At the ML-r²SCAN shifted to the HSE06 gap level, Cs$_{4}$ThMo$_{4}$O$_{16}$ (R3c) shows a birefringence at long wavelengths of 0.0117. According to ML-r²SCAN+rVV10 shifted to the HSE06 gap, AgPbOCl (P2$_{1}$) has a birefringence at long wavelengths of 0.052. According to ML-r²SCAN shifted to the HSE06 gap, manganese gallium sulfide (I$\bar{4}$2m) has a birefringence at long wavelengths of 0.028. According to ML-r²SCAN shifted to the HSE06 gap, Ca$_{5}$W$_{3}$Se$_{2}$O$_{15}$ (R3) has a birefringence at long wavelengths of 0.082. According to ML-r²SCAN+rVV10 shifted to the HSE06 gap, C$_{10}$H$_{17}$Se$_{3}$O$_{5}$S (P2$_{1}$) has a birefringence at long wavelengths of 0.120. At the ML-r²SCAN+rVV10 shifted to the HSE06 gap level, K$_{4}$Zr$_{3}$Tl$_{2}$Ag$_{6}$S$_{12}$ (P$\bar{1}$) shows a birefringence at long wavelengths of 0.098. At the ML-r²SCAN+rVV10 shifted to the HSE06 gap level, Na$_{4}$P$_{2}$Se$_{6}$ (P$\bar{1}$) shows a birefringence at long wavelengths of 0.190. At the ML-r²SCAN shifted to the HSE06 gap+SOC level, LuBiO$_{3}$ (R3c) shows a birefringence at long wavelengths of 0.045.